# Properties predicted by machine learning for real and hypothetical materials (not simulated directly)

Compound; Symmetry; Functional; Plasma frequency [eV]
TbBiPb; P63mc; ML-r2SCAN meta-GGA; 1.92
Ca2Tb3Sn13Bi17; P4/nmm; ML-r2SCAN+rVV10; 4.38